# Estimates from a network trained on simulations for known or invented materials (not simulated directly)

According to ML-r2SCAN+rVV10 with HSE06 band edges, monoclinic ScNbO4(110) on top of chalcopyrite AgInTe2(001) has a valence band offset (ScNbO4 relative to AgInTe2) of -3.2 eV.
At the ML-r²SCAN level, the LaSi/GaN(0001) metal-semiconductor junction shows an interface energy of 0.7 J m-2.
According to ML-HSE06 + spin-orbit coupling, the junction between InxGa1−xAs (x = 0.625) and InAs on a (001) Al0.875Ga0.125Sb substrate (remark: this method failed a lab check) has a conduction band offset (InAs relative to In0.625Ga0.375As) of 0.0 eV.
At the ML-r2SCAN with HSE06 band edges level, the ErH2/SiGe(110) metal-semiconductor junction (remark: this method failed a lab check; 4f levels left out) shows an n-type Schottky barrier of 0.6 eV.
At the ML-r2SCAN+rVV10 with HSE06 band edges level, hexagonal Mg(0001) on a half-Heusler YPtSb(110) substrate (remark: this method failed a lab check) shows an n-type Schottky barrier of 0.6 eV.
At the ML-HSE06 level, a (112)-oriented MgSiP2O8 surface [C2/m] (from the bulk band edges) shows an IP of 9.7 eV.
At the ML-r2SCAN+rVV10 level, CrMnO3F8 [I4/m] shows an estimated electronic band gap of 0.6 eV.
According to ML-r²SCAN, crystalline Ti3Ir deposited on a-ZrO2 (remark: a learned potential made the glass; this method failed a lab check) has an effective gate work function φm,eff of 3.7 eV.